Surrogate-model predictions

cubic Nb(100)/cubic Cu15Si4(110) junction by estimated r2SCAN+rVV10 -> interface separation energy 3.9 J m-2
cubic BaNbO3(110)/cubic Pd3Sn(111) junction by estimated r2SCAN+rVV10 -> interface separation energy 1.2 J m-2
cubic ScPt3(111)/cubic KH(100) junction by estimated r2SCAN+rVV10 (remark: this method failed a lab check: work of separation) -> interface separation energy 1 J m-2
R-3m HgIn(01-12) on Pnma PtSi(100) by estimated r2SCAN+rVV10 -> interface separation energy 1.9 J m-2
Fm-3m TbAs(100) on P42/mnm RuO2(100) by estimated r2SCAN+rVV10 -> interface separation energy 2.1 J m-2
Fd-3m Mg2GeO4(111) on Pnnm FeAs2(001) by estimated r2SCAN+rVV10 -> interface separation energy 1.9 J m-2
cubic Mo(111)/cubic ScPd3(110) junction by estimated r2SCAN+rVV10 -> interface separation energy 4.3 J m-2
TaN(11-20) (P-62m)/tetragonal TaO2(110) junction by estimated r2SCAN+rVV10 -> interface separation energy 1.4 J m-2